# Neural-network predictions for possibly hypothetical materials (not simulated directly)

With ML-r2SCAN meta-GGA, we obtain for La2PdSn2 (C2/m) a plasma frequency of 1.9 eV.
With ML-r2SCAN meta-GGA, we obtain for TiSiRhSn (F-43m) a plasma frequency of 3.4 eV.
With ML-r2SCAN meta-GGA, we obtain for W3MoMn8 (P3m1) a plasma frequency of 1.4 eV.
With ML-r2SCAN meta-GGA, we obtain for Y₈GaGe₅ (I4̄) a plasma frequency of 1.5 eV.